compound  space group  method  unscreened Drude ħω_p [eV]
Ta4CuSn3  P4/mmm  ML-r2SCAN  4.0
orthorhombic MgYIr  Pnma  ML-r2SCAN  3.6
monoclinic Pd<sub>2</sub>PtAu<sub>6</sub>  C2/m  ML-r2SCAN  6.0
orthorhombic YCo<sub>2</sub>Sn<sub>5</sub>  Immm  ML-r2SCAN  3.1
tetragonal TiTaWRh  P4mm  ML-r2SCAN  3.7
monoclinic Zr<sub>3</sub>Pt<sub>2</sub>Ga<sub>4</sub>  C2/m  ML-r2SCAN  2.9
rhombohedral niobium phosphide (NbP)  R3m  ML-r2SCAN  1.8
Ti8RhAl3  P4/mmm  ML-r2SCAN  3.1
hexagonal WCrYC  P-6m2  ML-r2SCAN  2.7
hexagonal Ti<sub>9</sub>Al<sub>3</sub>PbAuN<sub>3</sub>  P-6m2  ML-r2SCAN  2.7
MgZrPtGe  F-43m  ML-r2SCAN  4.0
rhombohedral SrMo<sub>6</sub>Bi<sub>8</sub>  R-3  ML-r2SCAN+rVV10  1.7